ML estimates for materials that may not exist (not first-principles results).

Q: What does ML-r2SCAN+U and HSE06 give for Gd3CoH13C6O7 (#3)?
A: The static permittivity is 6.7.